## Ag3Si5As6(1 0 0) slab [I-43m, #217]
ML-RPBE results
RPBE ΔE_ads(*C): 3.15 eV